| Formula | Symmetry | Functional | Result |
|---|---|---|---|
| GdPr₃O₆ | P3̄ | ML-HSE06, on the structure from r²SCAN | high-frequency dielectric constant ε∞ 3.80 |
| Sr₈Ta₇NbSb₈O₄₈ | P2₁/m | ML-r2SCAN | high-frequency dielectric constant ε∞ 3.95 |
| NdAlZn₃Se₆ | Cm | ML-HSE06 | high-frequency dielectric constant ε∞ 6.15 |
| Mn₃Na₄V₆O₂₄ | P1̄ | ML-r²SCAN+U and HSE06 | high-frequency dielectric constant ε∞ 4.31 |
| Na5VO4H2 | Amm2 | ML-HSE06 | high-frequency dielectric constant ε∞ 2.56 |
| LiCaAs | P-6m2 | ML-r2SCAN | clamped-ion permittivity ε∞ computed with the r2SCAN functional 7.96 |
| TiMnVMoO6 | C2/c | ML-r²SCAN+U and HSE06 | high-frequency dielectric constant ε∞ 5.90 |
| Hf₂TiAsO₆ | R3 | ML-HSE06 | high-frequency dielectric constant ε∞ 5.17 |
| InAl(BO₃)₂ | R3̄ | ML-r2SCAN | clamped-ion permittivity ε∞ computed with the r2SCAN functional 3.26 |
| Rb₂GaAs₂ | P2₁/c | ML-HSE06 | high-frequency dielectric constant ε∞ 5.82 |
| Sm₂SnO₅ | R3m | ML-HSE06 | high-frequency dielectric constant ε∞ 3.73 |
| HgIn₂Se₂S₂ | F4̄3m | ML-HSE06 | high-frequency dielectric constant ε∞ 7.99 |
| Na₃BiSe₄ | P2/c | ML-r2SCAN | high-frequency dielectric constant ε∞ 8.3 |
| BaSr₂In₆O₁₂ | P6̄ | ML-HSE06 | high-frequency dielectric constant ε∞ 4.01 |
| AgCuFeCrO₄ | P2/c | ML-HSE06 | high-frequency dielectric constant ε∞ 6.18 |
| LiPdPaS₃ | P1 | ML-r2SCAN | clamped-ion permittivity ε∞ computed with the r2SCAN functional 10.5 |
| Ag2Mn3Cl8 | Cmc21 | ML-HSE06 | high-frequency dielectric constant ε∞ 3.30 |
| K₂WSeO₇ | P2₁/c | ML-r2SCAN | clamped-ion permittivity ε∞ computed with the r2SCAN functional 2.82 |
| Bi₂MgS₄ | R3̄m | ML-r2SCAN | clamped-ion permittivity ε∞ computed with the r2SCAN functional 9.0 |
| Ag₂(NO₃)I | P2₁2₁2₁ | ML-r²SCANh | high-frequency dielectric constant ε∞ 3.91 |
| aluminum trifluoride | R3̄c | ML-r2SCAN | high-frequency dielectric constant ε∞ 1.94 |
| TiV2O6 | Cm | ML-HSE06 | high-frequency dielectric constant ε∞ 5.59 |
| SrPdSnF6 | P3 | ML-r²SCAN+U and HSE06 | high-frequency dielectric constant ε∞ 2.84 |
| Cu2CdGeSe2S2 | Fmm2 | ML-HSE06 | high-frequency dielectric constant ε∞ 7.61 |